Surrogate-model predictions

| Crystal | Functional | Remark | Result |
|---|---|---|---|
| P4/mmm BaNb7O9(001) covered by I4/mmm In(110) | estimated r²SCAN+rVV10 | - | interface separation energy 0.78 J/m2 |
| P42/mnm CoGa3(001) covered by Fm-3m VN(100) | estimated r²SCAN+rVV10 | - | interface separation energy 1.73 J/m2 |
| Pm-3m YAg(110) on P4/mbm Ta3B2(110) | estimated r²SCAN+rVV10 | - | interface separation energy 3.4 J/m2 |
| P-421m BaTe3(100) covered by P-3m1 Ni2In3(10-10) | estimated r²SCAN+rVV10 | this method failed a lab check: work of separation | interface separation energy 1.43 J/m2 |
| NaCl(001)/Zr(0001) interface | estimated r²SCAN+rVV10 | this method failed a lab check: a work of adhesion's change between two substrates | work of interfacial separation per unit area 0.64 J/m2 |
| Im-3m Mo(110) covered by P-3m1 PdTe2(0001) | estimated r²SCAN+rVV10 | - | interface separation energy 2.61 J/m2 |
| Pa-3 MgTe2(100) covered by Pbcn W2C(111) | estimated r²SCAN+rVV10 | this method failed a lab check: work of separation | interface separation energy 2.12 J/m2 |
| Pnma LaLuO3(001) covered by Fd-3m Mg2GeO4(110) | estimated r²SCAN+rVV10 | - | interface separation energy 2.83 J/m2 |